compound & space group & functional & electron band mass [m_e] \\
\hline
KCuHgSiTe4 & P31 & ML-DFT (r2SCAN) & 0.32 \\